Estimated by a model fitted to DFT

1. CaF2 (Fm-3m), C substituting for F as a nearest neighbour of a single Al atom replacing Ca: ML-estimated HSE06 binding energy for Al_Ca(+1) + C_F(+3) → Al_Ca–C_F(+4) 0.76 eV
2. 4H-SiC, N_Si-Li_i complex: ML-HSE06 binding energy in the neutral charge state 2.63 eV
3. BN (F-43m), C on B's site next to Mg on B's site: ML-estimated HSE06 energy lowering upon pairing, C_B(+1) + Mg_B(-1) → C_B–Mg_B(0) 1.15 eV
4. wurtzite GaN (P63mc), interstitial H next to interstitial vanadium (V, which isn't a vacancy): ML-HSE06 Eb (energy cost of separating the pair) for H(i) (q = +1) + vanadium(i) (q = +2) -> (H(i)–vanadium(i)) (q = +3) -0.58 eV
5. alpha-quartz SiO2, N on O's site next to interstitial O: estimated HSE06 (remark: shallow levels aren't counted) 0/-1 level below the conduction band minimum 4 eV
6. rutile TiO2, Ag on Ti's site next to C on O's site: ML-HSE06 (remark: shallow levels aren't counted) CBM-referenced depth of ε(+5/+3) 2.58 eV
7. zinc-blende GaAs, one Fe atom in an interstitial position paired with B occupying one Ga site at nearest-neighbour distance: estimated HSE06 defect-pair binding energy for B_Ga(0) + Fe_i(0) → B_Ga–Fe_i(0) 0.12 eV
8. In0.5Ga0.5As, with In and Ga in alternate (001) planes (the real alloy is mostly random), Ag interstitial [+2]: surrogate HSE06 migration barrier 0.52 eV
9. wurtzite BeO, Ga on Be's site next to Si on O's site: ML-estimated HSE06 binding energy (positive if they attract) (Ga_Be(+1) + Si_O(+4) → Ga_Be–Si_O(+5)) -0.53 eV
10. α-Al2O3, As on the O sublattice immediately neighbouring an empty Al lattice site: estimated HSE06 (remark: shallow levels aren't counted) transition level for +4/+2 relative to the VBM 1.47 eV
11. rutile SnO2, single C atom replacing O directly beside interstitial N: ML-estimated HSE06 (remark: shallow levels aren't counted) transition level above valence band (+5/+3) 1.27 eV
12. diamond cubic Si (Fd-3m), one Co atom in an interstitial position and a single Se atom replacing Si side by side: surrogate HSE06 (remark: shallow levels aren't counted) location of ε(+1/0) above the valence band edge 1.02 eV
13. zinc-blende InP (F-43m), C_P substitutional defect directly beside a single B atom replacing In: ML-estimated HSE06 (remark: shallow levels aren't counted) (+2/-1) level measured from the valence band maximum 0.04 eV
14. monoclinic HfO2, complex of one Na atom in an interstitial position and Cr at an interstitial site at nearest-neighbour separation: surrogate HSE06 binding energy of the complex formed via Cr_i(0) + Na_i(+1) → Cr_i–Na_i(+1) 0.23 eV
15. cuprite Cu2O, C_Cu substitutional defect paired with Ta substituting for Cu at nearest-neighbour distance: ML-HSE06 energy lowering upon pairing, C_Cu(+1) + Ta_Cu(+2) → C_Cu–Ta_Cu(+3) -0.46 eV
16. wurtzite ZnO (P63mc), Ga_Zn substitution next to a Sn_Zn substitution: ML-estimated HSE06 (remark: shallow levels aren't counted) E(+3/+2) − E_VBM 1.96 eV
17. SiGe, ordered as zinc blende (the real alloy is random), nearest-neighbor pair of P substituting for Ge and substitutional Mg on the Si sublattice: ML-estimated HSE06 Fermi-level-dependent binding energy at mid-gap 1.34 eV
18. rhombohedral perovskite LaAlO3, Se-on-O substitution next to a single C atom replacing O: ML-estimated HSE06 (remark: shallow levels aren't counted) ε(-1/-2) measured down from the conduction band edge 1.76 eV
19. rock-salt MgO, interstitial Cl atoms with charge -1: ML-r2SCAN hopping barrier for long-range diffusion 1.44 eV
20. α-Ge, 1NN complex of an extra Cu atom between lattice sites with C on the Ge sublattice: ML-HSE06 complex binding energy for total charge +1 0.03 eV
21. diamond, Ge on C's site next to interstitial Fe: estimated HSE06 (remark: shallow levels aren't counted) E(0/-1) − E_VBM 4.38 eV
22. monoclinic ZrO2 (P21/c), Ba_Zr-N_O pair: estimated HSE06 binding energy for Ba_Zr(0) + N_O(+2) → Ba_Zr–N_O(+2) 2.72 eV
23. InGaZnO4, -2 state of the interstitial S atom, ordered crystalline: surrogate HSE06 hopping barrier for long-range diffusion 1.16 eV
24. β-Si3N4, Al_Si-O_i pair: estimated HSE06 (remark: shallow levels aren't counted) ε(+1/0) above the valence band maximum 0.15 eV
25. Si2N2O (Cmc21), Sr migration by the interstitial mechanism, orthorhombic, charge +2: ML-HSE06 hopping barrier for long-range diffusion 1.09 eV
26. AlAs, vacancy-mediated S_As (V_As partner) in the 0 charge state, zinc-blende: estimated r2SCAN diffusion barrier 2.56 eV
27. zinc-blende ZnSe (F-43m), vacant Se site with Y on the Zn sublattice as its nearest neighbour: ML-estimated HSE06 (remark: shallow levels aren't counted) transition level above valence band (+1/-1) 1.88 eV
28. cubic Sc2O3 (Ia-3), single Cl atom replacing O paired with Cd occupying one Sc site at nearest-neighbour distance: estimated HSE06 binding energy for all-neutral constituents 5.13 eV
29. bixbyite In2O3 (Ia-3), Cu at an interstitial site directly beside Te occupying one O site: ML-estimated HSE06 binding energy of the complex formed via Te_O(+2) + Cu_i(+3) → Te_O–Cu_i(+5) -0.89 eV
30. rutile GeO2 (P42/mnm), Si_O substitutional defect with one Li atom in an interstitial position as its nearest neighbour: ML-estimated HSE06 association energy for Si_O(0) + Li_i(+1) → Si_O–Li_i(+1) 0.41 eV
31. tetragonal SrTiO3, one Li atom in place of a host Sr atom immediately neighbouring substitutional Sn on the Ti site: estimated HSE06 E_B (neutral) 0.02 eV